Rough figures, taken from calculations and perturbed at random

{"formula": "HfO2", "sg": "Pca21", "case": "complex of a Mg atom occupying a Hf site and a Ta_Hf substitution", "xc": "approximate HSE06", "remark": "some electrons of Mg_Hf–Ta_Hf(-6) may be the host's own; Mg_Hf–Ta_Hf(-6) may not be converged; some electrons of Mg_Hf–Ta_Hf(-7) may be the host's own; Mg_Hf–Ta_Hf(-7) may not be converged", "-6/-7 charge-state transition energy above the VBM [eV]": 6.47}